Estimated by a model fitted to DFT

| Crystal | Theory | Remark | Work of separation [J/m²] |
|---|---|---|---|
| Sc2C(01-11) [P-3m1]/PbSe(110) [Fm-3m] interface | estimated r2SCAN+rVV10 | this method failed a lab check: work of separation | 1.8 |
| CuAlTe2(001) [I-42d]/Pb2O3(10-1) [P21/c] interface | estimated r2SCAN+rVV10 | - | 0.43 |
| TaN(100) [Fm-3m]/YH2(110) [Fm-3m] interface | estimated r2SCAN+rVV10 | - | 1.81 |
| Pd(100) [Fm-3m]/Sb2S3(101) [Pnma] interface | estimated r2SCAN+rVV10 | this method failed a lab check: work of separation | 2.39 |
| Immm V3B4(001) on I4/mmm TiAl3(001) | estimated r2SCAN+rVV10 | - | 4.21 |
| Cu(100) [Fm-3m]/Co2FeSi(110) [Fm-3m] interface | estimated r2SCAN+rVV10 | - | 3.33 |
| Ag3Sn(100) [Pmmn]/Hf3Te2(001) [I4/mmm] interface | estimated r2SCAN+rVV10 | - | 0.57 |
| Sr3Ti2O7(001) [I4/mmm]/LiI(100) [Fm-3m] interface | estimated r2SCAN+rVV10 | - | 0.39 |
| Ga(010)/V-terminated cubic perovskite-type SrVO3(001) | estimated r2SCAN+rVV10 | this method has passed no lab check, and failed one on pairs that react | 0.9 |
| BN(0001) [P63/mmc]/AgAlTe2(110) [I-42d] interface | estimated r2SCAN+rVV10 | - | 0.22 |
| Be(10-10) [P63/mmc]/Sn(101) [I41/amd] interface | estimated r2SCAN+rVV10 | - | 1.68 |
| Er(10-10) [P63/mmc]/Ba2HfS4(001) [I4/mmm] interface | estimated r2SCAN+rVV10 | this method failed a lab check: work of separation | 1.19 |
| Pna21 ZnGeN2(100) on P42/mnm TiO2(110) | estimated r2SCAN+rVV10 | - | 1.4 |
| Ti3Ge(101) [I-4]/Co(110) [Fm-3m] interface | estimated r2SCAN+rVV10 | - | 4.43 |
| TiO(20-1) [C2/m]/Rh(110) [Fm-3m] interface | estimated r2SCAN+rVV10 | - | 4.12 |
| PtTe(0001) [R-3m]/AuZn(110) [Pm-3m] interface | estimated r2SCAN+rVV10 | - | 0.97 |
| Ce(111)/Al2O3(100) (β-gallia type) | estimated r2SCAN+rVV10 | this method failed a lab check: a work of adhesion's change between two substrates | 1.03 |
| PaAs(100) [Fm-3m]/TiW(100) [Fd-3m] [bcc (100)] interface | estimated r2SCAN+rVV10 | - | 2.7 |
| Li(110) [Im-3m]/LaNbO4(010) [C2/c] interface | estimated r2SCAN+rVV10 | this method failed a lab check: work of separation | 1.06 |
| Hf(0001) [P63/mmc]/Nb5Te4(110) [I4/m] interface | estimated r2SCAN+rVV10 | - | 2.29 |
| SrPd5(0001) [P6/mmm]/ZrS(001) [P4/nmm] interface | estimated r2SCAN+rVV10 | - | 2.01 |
| MgAl2O4(100) [Fd-3m]/BaMg2Sb2(0001) [P-3m1] interface | estimated r2SCAN+rVV10 | - | 1.54 |
| ThP(100) [Fm-3m]/Ge(111) [Fd-3m] interface | estimated r2SCAN+rVV10 | this method failed a lab check: work of separation | 1.51 |
| Im-3m Li(111) on Pm-3m Ni3Si(100) | estimated r2SCAN+rVV10 | - | 2.64 |